Machine-learning estimates, not calculations

## beta-gallia (C2/m), potassium-zinc pair (K_Ga–Zn_Ga)
estimated HSE06 results
remark: shallow levels aren't counted
transition level above valence band (0/-1): 1.24 eV

## CdTe (cadmium(II) telluride), hafnium-lithium pair (Hf_Cd–Li_i)
ML-HSE06 results
binding energy (positive if they attract) (between neutral defects): 0.14 eV

## wurtzite beryllium monoxide (P63mc), barium-vacancy pair (Ba_Be–V_Be)
ML-predicted HSE06 results
binding energy (positive if they attract) (Ba_Be(0) + v_Be(-2) → Ba_Be–v_Be(-2)): 1.15 eV

## BN (boron nitride) (F-43m), selenium diffusing interstitially, zinc-blende, charge state +2
ML-r²SCAN results
migration barrier: 3.06 eV